Surrogate-model predictions

According to ML-r2SCAN+rVV10, the LaSn3(110)/tetragonal BaTiO3(110) interface (remark: this method failed a lab check: work of separation) has a work of separation of 1.3 J/m².
At the ML-r2SCAN+rVV10 level, the In(110)/CuCl(100) interface (remark: this method failed a lab check: work of separation) shows a work of separation of 0.7 J/m².